Cd$_{5}$Te$_{4}$O [P-1]
functional: ML-DFT (r2SCAN)
r2SCAN high-frequency relative permittivity: 7.97

MnTe [Fm-3m]
functional: ML-hybrid DFT (HSE06)
high-frequency relative permittivity: 10.6

V$_{2}$Cu$_{3}$Ni$_{2}$Se$_{6}$O$_{22}$ [P1]
functional: ML-hybrid DFT (HSE06)
high-frequency relative permittivity: 3.82

Cs$_{2}$HfF$_{6}$ [P-3m1]
functional: ML-DFT (r2SCAN)
r2SCAN high-frequency relative permittivity: 2.22

RuTeSe [Pbca]
functional: ML-hybrid DFT (HSE06)
high-frequency relative permittivity: 14.9

Rb$_{2}$Ta$_{2}$W$_{3}$O$_{13}$ [P-1]
functional: ML-HSE06, on the structure from r²SCAN
high-frequency relative permittivity: 5.19

La$_{9}$Ag$_{7}$Sn$_{3}$Ge$_{2}$S$_{27}$ [P6$_{3}$]
functional: ML-DFT (r2SCAN)
high-frequency relative permittivity: 6.94

Cs$_{2}$LaTiF$_{6}$ [Immm]
functional: ML-r²SCAN+U and HSE06
high-frequency relative permittivity: 2.49

RbPb$_{2}$NpBr$_{8}$ [P2/m]
functional: ML-hybrid DFT (HSE06)
high-frequency relative permittivity: 3.63

CaCo(SiO$_{4}$)(OH) [P-1]
functional: ML-hybrid DFT (HSE06)
high-frequency relative permittivity: 3.47

GaGeO3 [R-3]
functional: ML-hybrid DFT (HSE06)
high-frequency relative permittivity: 3.69

Nb$_{3}$Al$_{4}$FeO$_{15}$ [P2$_{1}$]
functional: ML-DFT (r2SCAN)
high-frequency relative permittivity: 4.83

NiGeO$_{3}$ [C2/c]
functional: ML-hybrid DFT (HSE06)
high-frequency relative permittivity: 3.70

BaPdSnS$_{4}$ [I4/mcm]
functional: ML-hybrid DFT (HSE06)
high-frequency relative permittivity: 5.14

BeFeB$_{2}$S$_{6}$ [P-4m2]
functional: ML-hybrid DFT (HSE06)
high-frequency relative permittivity: 9.4

MgHfSi$_{2}$O$_{7}$ [P4/m]
functional: ML-DFT (r2SCAN)
r2SCAN high-frequency relative permittivity: 2.97

La2SmDyAl4O12 [P1]
functional: ML-DFT (r2SCAN)
r2SCAN high-frequency relative permittivity: 4.13

CaMnOS [Cmc21]
functional: ML-r²SCANh
high-frequency relative permittivity: 4.35

Pb$_{4}$SnO$_{6}$ [Cmcm]
functional: ML-DFT (r2SCAN)
high-frequency relative permittivity: 5.70

Ca$_{2}$Mn$_{6}$Pd$_{3}$F$_{22}$ [P-42m]
functional: ML-r²SCAN+U and HSE06
high-frequency relative permittivity: 2.62

Cs2LiAlAs2 [P-4m2]
functional: ML-DFT (r2SCAN)
r2SCAN high-frequency relative permittivity: 6.51

BaScTl$_{4}$Cu$_{4}$O$_{8}$ [Pccn]
functional: ML-hybrid DFT (HSE06)
high-frequency relative permittivity: 5.79

Mg3MoO6 [R-3]
functional: ML-DFT (r2SCAN)
r2SCAN high-frequency relative permittivity: 4.25

Cs$_{2}$SeO$_{3}$ [P321]
functional: ML-r²SCAN and r²SCAN+rVV10
high-frequency relative permittivity: 2.72

AuAl(SO$_{4}$)$_{2}$ [C2/m]
functional: ML-hybrid DFT (HSE06)
high-frequency relative permittivity: 2.58

Mg2OsH6 [Fm-3m]
functional: ML-DFT (r2SCAN)
r2SCAN high-frequency relative permittivity: 4.61

CsTmCoSe3 [P63]
functional: ML-r²SCAN+rVV10 and HSE06
high-frequency relative permittivity: 5.33

CaZnCu$_{8}$O$_{10}$ [P2$_{1}$/c]
functional: ML-r²SCAN+U and HSE06
high-frequency relative permittivity: 5.20

Na$_{4}$Y$_{3}$ScS$_{8}$ [R-3m]
functional: ML-DFT (r2SCAN)
high-frequency relative permittivity: 4.96

AgAlSeS [Pmm2]
functional: ML-hybrid DFT (HSE06)
high-frequency relative permittivity: 5.45

RhTaO4 [Imma]
functional: ML-hybrid DFT (HSE06)
high-frequency relative permittivity: 5.29

In$_{2}$V$_{4}$O$_{13}$ [C2/m]
functional: ML-r²SCAN+U
high-frequency relative permittivity: 4.48